Machine-learning estimates, not calculations

HfH2(101) grown on BaAg5(10-10) by ML-predicted r²SCAN+rVV10 -> work of interfacial separation 1.58 J/m²
Ti2GaC(0001) grown on Ti(0001) by ML-predicted r²SCAN+rVV10 -> work of interfacial separation 4.39 J/m²